Estimates, from a fitted model

Columns: ML-estimated volume per atom [Å³ per atom]; ML-estimated thermal conductivity [W/(m K)]; ML-estimated Debye temperature [K]; ML-estimated energy of formation [eV/atom]; ML-estimated melting temperature T_m [K]
Li2Pd12As7: 15.60 10 212 -0.49 1100
SbPOI8: 39.8 0.42 100 -0.34 400
Rb3MgI4AsS3: 35.0 0.48 144 -1.09 720
As3CN4Cl7: 23.0 1.2 164 -0.17 300
LiLuMo2O8: 12.54 2.8 341 -2.52 1400
ScGa2Ir: 16.24 15 282 -0.81 1600
K2Te2Pd3: 26.6 12 163 -0.64 980
In3.3Ga0.7Bi2O9: 13.54 2.0 345 -1.68 1500
H9AuC5NCl3 (Pnma, orthorhombic): 12.40 1.3 192 -0.16 370
Ce2Sn: 31.4 2.1 187 -0.68 1800
LuPd2C2: 13.17 18 278 -0.31 1700
La3(BO3)Se3: 20.6 1.9 263 -2.79 1700
BiRu2F6Cl7O6: 19.14 1.2 174 -0.99 430
Al14MoP6C7: 14.02 10 628 -0.48 2000
BaCo6Ge6: 14.81 15 409 -0.29 1300
MnIn4Au4N10: 14.00 7.9 282 0.21 1100
Zn6Sr3P2In3As7: 22.8 1.5 265 -0.59 1300
Sm2Mg5Ru3: 20.3 19 256 -0.22 1100
RbAgS (I-4m2, tetragonal): 27.0 0.9 183 -0.78 1000
K7CoP2Cr3O19: 15.59 1.5 298 -2.13 920
Ta2Zn7Te2: 19.09 4.8 223 -0.21 1300
Y3SnB: 24.0 2.8 349 -0.66 1800
Sr(ScTe2)2: 30.5 1.3 211 -1.56 1600
Li2SiS: 16.84 3.7 491 -0.90 1100